Estimated by a model fitted to DFT

crystal	system	theory	remark	ε(0/-2) − E_V [eV]
monoclinic HfO2	complex of I on the O site and Lu substituting for Hf	ML-predicted HSE06	shallow levels aren't counted	5.24